Within ML-DFT (r2SCAN), the Ta$_2$Si/H-terminated diamond(111) interface is found to have a γ$_{int}$ of 1.6 J/m2.

Within ML-DFT (r2SCAN), the SrVO$_3$/InP(001) interface is found to have a γ$_{int}$ of 0.0 J/m2.